ML-DFT-r2SCAN gives amorphous 34.5Ta2O5-44.6SiO2-9.4Y2O3-11.5TiO2 (mol%) (remark: a learned potential made the glass) a predicted band gap (tail states included) of 3.54 eV.
ML-r2SCAN+rVV10 gives amorphous Ta91Lu9 oxide (remark: a learned potential made the glass) an E_form of -3.10 eV per atom.
ML-r2SCAN with HSE06's shift predicts that a-B0.56Al0.44O0.913N0.391 (remark: a learned potential made the glass; this method failed a lab check) has a predicted Tauc-plot optical bandgap of 5.32 eV.
ML-DFT-r2SCAN gives a (211) slab of cubic Ba2HfSnO6 (Fm-3m) an E_surf of 1.54 J/m2.
ML-DFT-r2SCAN gives a-Ta79N21 (density 2.402 g/cm³) (remark: a learned potential made the glass) a static relative permittivity of 17.8.
ML-DFT-r2SCAN predicts that monoclinic Cs4CdAl12Sb6P4 (Cm) has a lattice contribution to the thermal conductivity at 300 K (directional average, single isotope per element, r2SCAN + BTE) of 3.3 W m⁻¹ K⁻¹.
ML-DFT-r2SCAN predicts that tetragonal Sr2NiAg3Sb4 (P-4m2) has a predicted band gap E_g of 0.00 eV.
ML-DFT-r2SCAN gives a (331) slab of cubic CrNi6In (Fm-3m) an E_vac − E_F of 4.37 eV.
ML-r2SCAN+rVV10 gives amorphous Zr51Y49 oxide (remark: a learned potential made the glass) a Young's modulus E of 128 GPa.
ML-DFT-HSE06 predicts that SrNb6O16 (Cm) has a predicted band gap E_g of 3.59 eV.
ML-r2SCAN+rVV10 gives amorphous Sn52Nb48 oxide (remark: a learned potential made the glass) a density ρ of 5.46 g cm⁻³.
an ML model of a dielectric-dependent hybrid + SOC gives the YInO3/SrSnO3 heterojunction, strained to LaScO3 (001) (remark: this method failed a lab check) a CBO (SrSnO3 relative to YInO3) of -1.29 eV.
ML-DFT-r2SCAN gives triclinic La2Hf3Zn6Cu4Si (P1) a bulk modulus B_0 of 102 GPa.
ML-r2SCAN with HSE06 band edges gives V_Ge in monoclinic RhGeS (P2_1/c) (at the defect's most favorable μ limit) (remark: further charges may be stable) a defect formation energy E^f for a mid-gap Fermi level of 2.52 eV.
ML-r2SCAN+rVV10 gives LaCuOS(001)/Sr2Nb5O9(001) (remark: this method failed a lab check) a work of separation per unit area of 1.65 J/m2.
ML-DFT-HSE06 gives Ga_Ge in hexagonal germanium (P6_3/mmc) (remark: further charges may be stable) a charge-state transition level (0/-) referenced to the VBM of 0.03 eV.
ML-DFT-r2SCAN gives hexagonal La10V3Te3 (P-62m) an ω_p of 1.49 eV.
ML-r2SCAN+rVV10 gives the Tl(0001)–TaN-terminated Ta2N(10−11) interface (remark: this method failed a lab check) an interface separation energy of 1.32 J/m2.
ML-DFT-r2SCAN gives orthorhombic La3BO6 (Cmc2_1) a CBM effective mass of 2.57 m₀.
ML-r2SCAN+rVV10 with HSE06 band edges gives the Au(111)–LaScO3(010) interface an electron injection barrier of 3.99 eV.
ML-DFT-HSE06 gives Se_Pb in hexagonal Cs12K18Pb5Se20 (P6_3mc) (remark: further charges may be stable) a charge-state transition level (0/-) referenced to the VBM of 1.39 eV.
ML-DFT-r2SCAN predicts that monoclinic Cu2ZnCeSe2As2 (C2) has a bulk modulus B_0 of 72 GPa.
ML-r2SCAN+U gives Ra2TiFrO6 (Immm) a m_h* of 3.4 m₀.
ML-DFT-r2SCAN gives WNi4 deposited on H-terminated diamond(001) an interface energy E_int of 2.65 J/m2.
ML-DFT-r2SCAN gives Cu2Ag2TeSe3 (I4/mmm) a formation energy of -0.04 eV per atom.
ML-r2SCAN+rVV10 with HSE06 band edges gives TmNiSb(110) on a MoSe2(0001) substrate, lattice match 2 (remark: 4f levels left out) a VBO (TmNiSb relative to MoSe2) of 0.87 eV.
ML-DFT-HSE06 predicts that a (10-2) slab of triclinic rubidium germanium bromide (P-1) (from the bulk band edges) has an ionization potential (IP) of 5.99 eV.
ML-DFT-r2SCAN gives a (1-10) slab of triclinic C7H14O2Cl2 (P1) an ionization potential (IP) of 5.96 eV.
ML-DFT-r2SCAN gives HfIn on amorphous SiO2 (remark: a learned potential made the glass) an ideal work of separation with unrelaxed surfaces of 0.46 J/m2.
ML-r2SCAN+rVV10 gives monoclinic CsRbTe5 (Cm) (remark: without LO-TO splitting) a highest phonon wavenumber at q = 0 (without LO–TO splitting) of 170 cm⁻¹.
ML-r2SCAN+rVV10 with HSE06 band edges predicts that HgIn(11-20) deposited on HfSe3(001) (remark: this method failed a lab check) has an electron injection barrier of 0.21 eV.
ML-DFT-HSE06 predicts that monoclinic Cu2ZrS3 (P2_1/m) has a predicted band gap E_g of 1.25 eV.